## Sr4Cu2Zn3 (C2/m), neutral vacant Sr site, Sr-rich
ML-DFT (r2SCAN) results
defect formation energy: 1.52 eV

## ZnSiO3 (Pnma), neutral Zn vacancy, Zn-rich
ML-DFT (r2SCAN) results
defect formation energy: 5.94 eV

## Ag2HgGeSe4 (I-42m), neutral Se vacancy, Se-rich
ML-r2SCAN+rVV10 results
defect formation energy: 1.49 eV

## ordered Ba0.5Sr0.5B6 (Pbca), neutral vacant Sr site, Sr-rich
ML-DFT (r2SCAN) results
defect formation energy: 4.81 eV

## Ni2CrO2(BO3) (Pbam), neutral vacant O site, O-rich
ML-r2SCAN+rVV10 results
defect formation energy: 5.43 eV

## hafnium trialuminide (I4/mmm), neutral vacant Al site, Al-rich
ML-DFT (r2SCAN) results
defect formation energy: 2.14 eV

## MnInSn2Se5 (Cmc21), neutral In vacancy, In-rich
ML-r2SCAN+rVV10 results
defect formation energy: 2.32 eV

## La4PdIn3 (P4/mmm), neutral La vacancy, La-rich
ML-DFT (r2SCAN) results
defect formation energy: 1.70 eV